Formula, Space group, Functional, Remark, Highest phonon wavenumber at q = 0 (without LO–TO splitting) [cm^-1]
ZnFe2PN, Cmcm, ML-DFT (r2SCAN), without LO-TO splitting, 707
HgPt, Pnma, ML-DFT (r2SCAN), without LO-TO splitting, 171
Ca2Cu, Pnma, ML-r2SCAN+rVV10, without LO-TO splitting, 198
RBBF (RbBe2(BO3)F2), R-3c, ML-DFT (r2SCAN), without LO-TO splitting, 1306
Ti2ZrO6, P42/nmc, ML-hybrid DFT (HSE06), without LO-TO splitting, 823
Ti3Ni4Bi4, I-42m, ML-DFT (r2SCAN), without LO-TO splitting, 253
osmium monosilicide (OsSi), P213, ML-DFT (r2SCAN), without LO-TO splitting, 483
nickel phosphate (Ni3(PO4)2), Pnnm, ML-r2SCAN+U, without LO-TO splitting, 1137